Values estimated by a neural network for possibly hypothetical materials (not calculations).

Mg₂Rh₂H (Cmce) | ML-PBEsol | shear modulus 55 GPa
Re in W at 600 K | ML-r2SCAN | free energy change per solute atom on segregation from the bulk to grain boundaries -0.57 eV
a-InLaO₃ deposited on InSb | ML-r²SCAN with hybrid band edges (remark: a learned potential made the glass; this method failed a lab check) | band offset CBM(InLaO₃) − CBM(InSb) 1.62 eV
La₆W₇O₃₀ (101̄1) surface (R3̄) | ML-r2SCAN | surface energy γ 0.73 J/m²
crystalline Mo₃VC₄ in contact with a-HfO₂, with 4.5 O/nm² at the interface | ML-r2SCAN (remark: a learned potential made the glass) | rigid work of separation 2.93 J/m²
GdO(NO3) (Cmme) | ML-HSE06 | high-frequency dielectric constant 3.03
Mn2Pt5Cu (I4/mmm) | ML-r2SCAN | ω_p 4.65 eV
Ni4Al2Cu2Si (I4mm) | ML-r2SCAN | ΔE_f -0.42 eV per atom
Ni₈SnGa₇ (P1̄) | ML-r2SCAN (remark: without LO-TO splitting) | highest phonon wavenumber at q = 0 (without LO–TO splitting) 277 cm⁻¹
a-Al₀.₈La₀.₂O₁.₅ deposited on GaAs | ML-r²SCAN with hybrid band edges (remark: a learned potential made the glass; this method failed a lab check) | band offset CBM(Al₀.₈La₀.₂O₁.₅) − CBM(GaAs) 2.33 eV
Cs₄Sb₂O₅ (Cm) | ML-r²SCAN+rVV10 | effective hole mass 3.15 mₑ
LiCaMgScNiSn₂ (Pm) | ML-r2SCAN | effective hole mass 0.40 mₑ
TaB (111) (CrB structure)/Au (111) interface | ML-r²SCAN+rVV10 (remark: this method failed a lab check) | separation work 3.01 J/m²
Ni24SbN7 (Pm-3m) | ML-r2SCAN | shear modulus 72 GPa
Sr₇W₄O₁₉ (C2/m), oxygen-site carbon | an ML model of the study of a defect (r²SCAN, against HSE06's band edges) (remark: further charges may be stable) | defect formation energy at mid-gap under the most favorable growth conditions 1.63 eV
Cs₂TiSeS₂ (Cmcm) | ML-r²SCAN+rVV10 | electron effective mass m* 1.07 mₑ